Estimates, from a fitted model

For each compound: ML-estimated band gap E_g [eV]; ML-estimated melting point [K]; ML-estimated thermal conductivity [W/(m K)]
Ta0.5Hf0.5N0.33O1.67 = 2.8 2277 2.90
AlAs3Br3N3Cl6 = 3.1 373 1.04
Ba9P4H2O20 = 6.1 1683 1.54
K2Ni0.97Cu0.03F4 = 4.9 1194 2.72
AgTbS2 = 2.2 1471 0.98
Cd0.9Mg0.1Te = 1.7 1237 2.11
InMg2GdSe5 = 2.1 1384 1.19
CsP0.94As0.06PbS4 = 2.5 921 0.55
AgHoS3 = 1.8 1226 1.03
Fe0.1OZn0.9 = 3.3 1862 10.3
AgGdOS = 2.5 1701 1.68
AgAlSi0.3Ge0.7S4 = 3.1 1116 0.73
SnZrTe4 = 0.36 1197 1.10
MnLu1.25Sm0.75Te4 = 0.74 1539 1.05
As2CdRb2S7Sn = 2.2 843 0.70
Tl0.99Li0.01AlTe2 = 1.3 1125 0.58
In2Cs2TeBr4 = 2.1 741 0.356
BeSiAg2C4S10 = 2.8 651 1.11
Rb2Pb0.8Sr0.2Cr2O8 = 2.2 1056 1.13
Tl5Cu14Ca0.8Se9.2 = 0.9 985 0.454
Ga3Er3PrH21 = 2.8 832 2.44
MgMnNd2O6 = 2.4 2113 2.93
Ca3In2As0.8P3.2 = 1.4 1524 1.90
Gd2CuGe2O8 (Cm) = 3.1 1739 3.56